Surrogate-model predictions

crystal; theory; remark; work of separation [J/m^2]
NiCl2(0001) with a PrB6(111) overlayer; surrogate r2SCAN+rVV10; this method failed a lab check: work of separation; 0.37
film of La(111) on NbN(110); surrogate r2SCAN+rVV10; this method has passed no lab check, and failed one on pairs that react; 3.31
NbGa3(112) with a Ta2B(211) overlayer; surrogate r2SCAN+rVV10; -; 3.76
P6/mmm YSi2(10-11) on Fm-3m Al(111); surrogate r2SCAN+rVV10; -; 1.42